# Approximate values from a learned model for known or invented materials (not calculations)

Hf-Ni-Bi compound HfNiBi [F-43m], (211) face by ML-DFT (r2SCAN) → surface energy σ 0.90 J/m²